Estimates from a network trained on simulations for materials that may not exist.

Cu₂Ga₂Te₃S (Fmm2), sulfur vacancy; ML-DFT-HSE06 (remark: further charges may be stable); transition level above valence band (0/-1) 0.73 eV
Cd₄Te₃Se (P4̄3m), substitutional nitrogen impurity at the selenium site; ML-DFT-HSE06 (remark: further charges may be stable); transition level above valence band (0/-1) 0.07 eV
Mg2Ge2AsP3 (C2), O on P's site; ML-r2SCAN with HSE06 band edges (remark: further charges may be stable); transition level above valence band (0/-1) 0.99 eV
C₃H₃O₂Br (Cmc2₁), carbon-on-hydrogen antisite defect; ML-r2SCAN with HSE06 band edges (remark: further charges may be stable); transition level above valence band (0/-1) 2.69 eV
Zn2Si2As3P (C2), Al on Si's site; ML-DFT-HSE06 (remark: further charges may be stable); transition level above valence band (0/-1) 0.03 eV
NaTe2O5(AsO4) (P212121), As vacancy; ML-r2SCAN with HSE06 band edges (remark: further charges may be stable); transition level above valence band (0/-1) 2.00 eV
ZnGeP₂ (I4̄2d), substitutional iron impurity at the zinc site; ML-r2SCAN with HSE06 band edges (remark: further charges may be stable); transition level above valence band (0/-1) 1.19 eV
GaSe2 (P1), Ge on Se's site; ML-r2SCAN+rVV10 with HSE06 band edges (remark: further charges may be stable); transition level above valence band (0/-1) 1.05 eV
Ba₃AlP₃ (Cmce), aluminum-on-phosphorus antisite defect; ML-DFT-HSE06 (remark: further charges may be stable); transition level above valence band (0/-1) 1.02 eV
RbLiWO4 (Cc), interstitial H; ML-DFT-HSE06 (remark: further charges may be stable); transition level above valence band (0/-1) 4.91 eV
AgSnO(AsO4) (C2/c), N on O's site; ML-DD-RSH-CAM (remark: further charges may be stable); transition level above valence band (0/-1) 2.24 eV
Ba₃Al₂F₁₂ (Pnnm), substitutional magnesium impurity at the aluminum site; ML-DD-RSH-CAM (remark: further charges may be stable); transition level above valence band (0/-1) 3.86 eV